Values estimated by a neural network for possibly hypothetical materials

When KMg2Cl5 (Cmcm) is calculated with ML-r²SCAN+rVV10 and r²SCAN, the Fröhlich coupling constant α for electrons is 3.2.
When TaRuCo (Fddd) is calculated with ML-r2SCAN, the resistivity–mean free path product along the worst axis is 23 ×10⁻¹⁶ Ω m².
When GaSrAsS4 (P63mc) is calculated with ML-r²SCAN+rVV10, the vibrational contribution to the free energy at 200 K is 13 meV per atom.
When Hg2CdCrBa4Se8 (P21) is calculated with ML-r²SCAN and PBEsol+U, the energy harvesting figure of merit in the optimum orientation is 1.1 GPa.
We ran ML-r2SCAN on YCoAl11 (C2/m) and found that its current spin polarization is 3 %.
When Sn3Pt5Li2 (Cmc21) is calculated with ML-r2SCAN, the D(E_F) is 0.31 per eV per atom.
We ran ML-r2SCAN on InMoRh2 (P4/mmm) and found that its C12 is 106 GPa.
We ran ML-r2SCAN on In4Pd2CaSr (Amm2) and found that its ratio of bulk modulus to shear modulus is 2.1.
We ran ML-r2SCAN on Ag5Rh6Si (P2/m) and found that its absorption cross section per particle volume (C_abs/V) for a small sphere immersed in water, 700 to 1350 nm is 4.1 μm²/μm³.
When MgCdTeSe (Cc) is calculated with ML-r²SCAN+rVV10 and r²SCAN, the ΣI_IR is 830 km/mol.
We ran ML-r2SCAN on a (100)-oriented surface of Ca5Sr5Ba2O12 (C2) and found that its estimated E_g(surface) is 2.8 eV.
We ran ML-r²SCAN+rVV10 on a Xe(100)/SiGe(110) stack and found that its interfacial dipole shift is -0.3 eV.
When Rh2Sb6Au (R-3m) is calculated with ML-r2SCAN, the density of states at the Fermi level is 0.36 per eV per atom.
We ran ML-r²SCAN+U on BiMn2CoO4 (Cm) (at 300 K) and found that its lattice part of the thermal conductivity along c is 2.4 W m⁻¹ K⁻¹.
When Sc4V2Ge3B3 (P-43m) is calculated with ML-r2SCAN, the energy of the lowest plasmon mode is 18 eV.
When Ca5K5As2P3O20 (P21/m) is calculated with ML-r²SCAN shifted to the HSE06 gap, the optical birefringence (λ → ∞) is 0.011.